crystal & functional & remark & work per unit area to separate the interface into two free surfaces [J/m²] \\
\hline
SrTiO$_{3}$(100) [Pm-3m]/BaZnOS(010) [Cmcm] junction & ML-r2SCAN+rVV10 & this method failed a lab check & 0.71 \\
TlBiTe$_{2}$(10-14) [R-3m]/HfGeTe$_{4}$(010) [Cmc2$_{1}$] junction & ML-r2SCAN+rVV10 & this method failed a lab check & 0.30 \\
LuS(100) [Fm-3m]/PtIn$_{2}$(110) [Fm-3m] junction & ML-r2SCAN+rVV10 & this method failed a lab check & 1.60 \\
I-42d AgAlSe2(103) on I-42d CuGaSe2(110) & ML-r2SCAN+rVV10 & this method failed a lab check & 0.83 \\
V(100) [Im-3m]/Lu$_{2}$O$_{3}$(110) [Ia-3] junction & ML-r2SCAN+rVV10 & this method failed a lab check & 1.97 \\
Cmc21 BaMgF4(010) on I4/mcm Mo5Ge3(110) & ML-r2SCAN+rVV10 & this method failed a lab check & 0.65 \\
P-3m1 CaI2(0001) on P63/mmc MnBi(10-10) & ML-r2SCAN+rVV10 & this method failed a lab check & 0.18 \\
GaN(11-20) [P6$_{3}$mc]/TbZn(110) [Pm-3m] junction & ML-r2SCAN+rVV10 & this method failed a lab check & 2.39 \\
BaO$_{2}$(001) [I4/mmm]/BaTiO$_{3}$(100) [P4mm] junction, fit 2 & ML-r2SCAN+rVV10 & this method failed a lab check & 1.02 \\
Cs$_{2}$GeF$_{6}$(111) [Fm-3m]/SnS(100) [Pnma] junction & ML-r2SCAN+rVV10 & this method failed a lab check & 0.21 \\
MoP(10-11) [P-6m2]/NiB(010) [Cmcm] junction & ML-r2SCAN+rVV10 & this method failed a lab check & 3.14 \\
Mg$_{2}$SiO$_{4}$(101) [Pnma]/Cu$_{2}$CdSnTe$_{4}$(001) [I-42m] junction & ML-r2SCAN+rVV10 & this method failed a lab check & 0.82 \\
YPt$_{2}$(100) [Fd-3m]/HfMo$_{2}$(100) [Fd-3m] junction & ML-r2SCAN+rVV10 & this method failed a lab check & 4.36 \\
KTaO$_{3}$(110) [Pm-3m]/CrN(100) [Fm-3m] junction & ML-r2SCAN+rVV10 & this method failed a lab check & 1.16 \\
MoO$_{2}$(101) [P4$_{2}$/mnm]/SrCaGe(001) [Pnma] junction & ML-r2SCAN+rVV10 & this method failed a lab check & 1.68 \\
PrMg(100) [Pm-3m]/InGaP$_{2}$(100) [P-4m2] [zincblende (110)] junction, fit 2 & ML-r2SCAN+rVV10 & this method failed a lab check & 2.34 \\
BaPd(010) [Cmcm]/SrZrO$_{3}$(100) [Pm-3m] junction & ML-r2SCAN+rVV10 & this method failed a lab check & 1.25 \\
P212121 BeO2H2(001) on Ccce AuSn4(010) & ML-r2SCAN+rVV10 & this method failed a lab check & 0.42 \\
Rb$_{3}$AuO(110) [Pm-3m]/Ag(100) [Fm-3m] junction & ML-r2SCAN+rVV10 & this method failed a lab check & 0.50 \\
Xe(111) (Fm-3m)/LiCoO2(0001) (R-3m) & ML-r2SCAN+rVV10 & this method failed a lab check & 0.19 \\
AlGaAs$_{2}$(100) [P-4m2] [zincblende (110)]/BN(0001) [P6$_{3}$/mmc] junction & ML-r2SCAN+rVV10 & this method failed a lab check & 0.24 \\
SnF$_{4}$(001) [I4/mmm]/CdS(110) [F-43m] junction, fit 2 & ML-r2SCAN+rVV10 & this method failed a lab check & 0.25 \\
C2/c Bi2Se3O10(11-1) on P63/mmc MoSe2(0001) & ML-r2SCAN+rVV10 & this method failed a lab check & 0.24 \\
TiGa$_{3}$(101) [I4/mmm]/Cu$_{2}$ZnGeSe$_{4}$(103) [I-42m] junction, fit 2 & ML-r2SCAN+rVV10 & this method failed a lab check & 1.78 \\